Surrogate-model predictions

{"formula": "P42/nmc HfO2(100) on I-42d CuBS2(101)", "xc": "ML-predicted r2SCAN+rVV10", "work of separation [J/m²]": 1}
{"formula": "Im-3 IrAs3(110) on Fm-3m K2Te(110)", "xc": "ML-predicted r2SCAN+rVV10", "work of separation [J/m²]": 0.9}
{"formula": "film of cubic PrHg(111) on cubic Mo(111)", "xc": "ML-predicted r2SCAN+rVV10", "work of separation [J/m²]": 3.2}
{"formula": "Cmc21 BaMgF4(010) on Pnma La2TiO5(001)", "xc": "ML-predicted r2SCAN+rVV10", "work of separation [J/m²]": 1.1}
{"formula": "film of cubic LaSe(100) on cubic NbN(100)", "xc": "ML-predicted r2SCAN+rVV10", "work of separation [J/m²]": 1.2}
{"formula": "P-6m2 WC(10-11) on Pm-3m ZrRh3(111)", "xc": "ML-predicted r2SCAN+rVV10", "work of separation [J/m²]": 4.8}
{"formula": "film of orthorhombic Ti6Ge5(010) on orthorhombic GeSe(001)", "xc": "ML-predicted r2SCAN+rVV10", "remark": "this method failed a lab check: work of separation", "work of separation [J/m²]": 1.4}
{"formula": "Pt(111) coating on Ta-terminated Ta2AlC(0001)", "xc": "ML-predicted r2SCAN+rVV10", "remark": "this method has passed no lab check, and failed one on pairs that react", "work of separation [J/m²]": 6}
{"formula": "film of tetragonal Ta2Se(001) on cubic HfMo2(100)", "xc": "ML-predicted r2SCAN+rVV10", "work of separation [J/m²]": 1.9}
{"formula": "film of cubic K(111) on cubic TbMg(100)", "xc": "ML-predicted r2SCAN+rVV10", "work of separation [J/m²]": 0.8}
{"formula": "film of tetragonal CuInTe2(103) on orthorhombic CaSc2O4(100)", "xc": "ML-predicted r2SCAN+rVV10", "work of separation [J/m²]": 0.7}
{"formula": "Pt(001) coating on Ni2Si(210)", "xc": "ML-predicted r2SCAN+rVV10", "remark": "this method has passed no lab check, and failed one on pairs that react", "work of separation [J/m²]": 4.5}